Estimates for ideal, clean interfaces

formula & functional & work of separation [J/m²] \\
\hline
P63/mmc TlInS2(0001) on F-43m ZnS(111)A & ML-r2SCAN+rVV10 & 0.3 \\
film of Cu$_2$SnTe$_3$(121) [Imm2] on Al(111) [Fm$\bar{3}$m] & ML-r2SCAN+rVV10 & 0.9 \\